Estimated by a model fitted to DFT

Immm Nb3B4(001) on Pnma PbCl2(001) by surrogate r²SCAN+rVV10 (remark: this method failed a lab check: work of separation) => separation work 1.5 J/m2
film of PbI$_2$(0001) [4H polytype] on TeO$_2$(110) by surrogate r²SCAN+rVV10 => separation work 0.19 J/m2
film of WN(0001) on orthorhombic BaTiO$_3$(100) by surrogate r²SCAN+rVV10 (remark: this method failed a lab check: work of separation) => separation work 2.88 J/m2
film of Pb(111) on Ti$_5$Si$_3$(10-11) by surrogate r²SCAN+rVV10 => separation work 2.04 J/m2
film of PdGe(101) on NbRu(110) by surrogate r²SCAN+rVV10 => separation work 3.77 J/m2
film of HfW$_2$(111) on ZrSe$_3$(001) by surrogate r²SCAN+rVV10 (remark: this method failed a lab check: work of separation) => separation work 3.34 J/m2
film of Rh$_2$P(110) on HgCdTe$_2$(100) [zincblende (110)] by surrogate r²SCAN+rVV10 (remark: this method failed a lab check: work of separation) => separation work 1.48 J/m2
I4/mmm WSi2(110) on P4/mmm TiAl(001) by surrogate r²SCAN+rVV10 => separation work 4.96 J/m2
film of V$_8$N(100) on SrSe(100) by surrogate r²SCAN+rVV10 (remark: this method failed a lab check: work of separation) => separation work 1.46 J/m2
film of Ti$_3$AlN(110) on Mo$_3$Te$_4$(01-12) by surrogate r²SCAN+rVV10 => separation work 2.33 J/m2
film of Pb(100) on rhombohedral Al$_2$O$_3$(0001) by surrogate r²SCAN+rVV10 (remark: this method failed a lab check: work of separation) => separation work 0.83 J/m2
film of Au(111) on VN(100) by surrogate r²SCAN+rVV10 => separation work 1.38 J/m2